Estimates, from a fitted model

# ML-estimated c-axis lattice constant [angstroms]; ML-estimated bulk modulus [GPa]; ML-estimated thermal conductivity [W/(m K)]; ML-estimated formation enthalpy [eV/atom]; ML-estimated Young's modulus E [gigapascals]
CuBi(TaSe3)2 (P-31c), 14.13 44 1.16 -0.64 51
ZrMn2Ga4 (I4/mmm), 5.61 110 12.1 -0.38 169
NdNi2P2 (I4/mmm), 9.51 120 20.5 -1.03 202
Ca2CuI2O2 (I4/mmm), 19.44 39 2.63 -2.04 52
MgSnSbP (I-42d), 13.31 52 3.75 -0.31 57
Sr2Ir6BBr17 (I4/m), 7.69 24 0.83 -0.80 24.9
Si0.9Li0.1 (P6_3/mmc), 7.57 80 19.1 -0.07 134
Pt2InSbO6 (R-3), 14.64 190 8.9 -1.22 171